Predictions of a model fitted to DFT (not calculations):

YNi on a GaSb(110) substrate | ML-r²SCAN with HSE06 band edges (remark: this method failed a lab check) | electron barrier: 0.24 eV
CoAl(110) on VB(111) (CrB structure) | ML-r²SCAN+rVV10 (remark: this method failed a lab check) | work of separation: 4.37 J/m²
film of cubic ZnS(100) on tetragonal AgLaOS(001) | ML-r²SCAN+rVV10 with HSE06 band edges | valence offset (film less substrate): -0.45 eV
I4/mmm ZrH2(101) on C2/m AlWO4(20-1) | ML-r²SCAN+rVV10 with HSE06 band edges (remark: this method failed a lab check) | electron barrier: 0.32 eV
CaK₂Cl₄ in #55 | ML-r²SCAN+rVV10 | mean electron effective mass: 0.50 m_e
Co₃₂Zn₇Sm₁₆La in #121 | ML-r²SCAN+rVV10 | formation energy: -0.13 eV/atom
SrAl4 in I41/amd | ML-r²SCAN, from the Fermi surface | mean plasma frequency: 4.05 eV
AgAu₂Rh in #166 | ML-DFT (r2SCAN) | plasma frequency: 5.64 eV
Ni₄Ti₂₀BaP₁₄ in #97 | ML-DFT (r2SCAN) | predicted band gap: 0.00 eV
Sb₂O₅ in #10 | ML-r²SCAN+U | shear modulus: 85 GPa
Zr2ZnN in R-3m | ML-DFT (r2SCAN) | bulk modulus: 140 GPa
C₁₂H₁₅N₃O₄ in #1 | ML-DD-RSH-CAM with spin-orbit coupling | predicted band gap: 5.63 eV
Zn₄PdMg in #51, neutral V_Zn defect, in the zinc-rich limit | ML-DFT (r2SCAN) | formation energy: 0.65 eV
Al₄Na₃MgCa₂ in #115 | ML-DFT (r2SCAN) | plasma frequency: 4.27 eV
2L-NbTe₂Br₂ (SG 12) | ML-r²SCAN+rVV10 (remark: this method failed a lab check) | work of separation: 0.239 J/m²
Pt₃Pd₂V(001) surface in #11 | ML-DFT (r2SCAN) | work function: 5.09 eV
ordered Sr₂Hf₀.₅Ti₀.₅O₄ in #12 | ML-r²SCAN+U | mean electron effective mass: 0.92 m_e
PI₃ in bilayer form | ML-r²SCAN+rVV10 (remark: this method failed a lab check) | work of separation: 0.202 J/m²
Zr₂GaTe₄ in #12 | ML-r²SCAN+rVV10 | plasma frequency: 2.61 eV
Ta on GaN(10-10) | ML-DFT (r2SCAN) | interface energy: 0.45 J/m²
InSm₆Si₂ in #71 | ML-DFT (r2SCAN) | shear modulus: 33.7 GPa
orthorhombic CaTiO₃(010) with a rutile RuO₂(100) overlayer | ML-r²SCAN+rVV10 with HSE06 band edges (remark: this method failed a lab check) | electron barrier: 1.53 eV
KHPO₃F in #4, neutral V_H defect, in the hydrogen-rich limit | ML-DFT (r2SCAN) | formation energy: 3.46 eV
MgMoRu2 in Fm-3m | ML-DFT (r2SCAN) | plasma frequency: 2.16 eV